AgCrZrS4 (space group Cm) by ML-vdW-DF-cx → heat of formation -1.0 eV atom⁻¹